Values estimated by a neural network (not calculations):

We ran ML-r²SCAN on Ca$_{2}$YSnN$_{3}$ in #186 and found that its formation energy is -1.11 eV per atom.
When Nb3Al2In4Ni6N15 in Pm is calculated with ML-HSE, the predicted band gap is 1.15 eV.